Surrogate-model predictions

NbN (10-10) (P-6m2)/BaI2 (101) (Pnma) junction | ML-estimated r2SCAN+rVV10 (remark: this method failed a lab check: work of separation) | ideal work of separation 0.34 J/m²
AlN (11−20) (wurtzite structure)/Hf (0001) interface | ML-estimated r2SCAN+rVV10 (remark: this method failed its lab check) | ideal work of separation 2.72 J/m²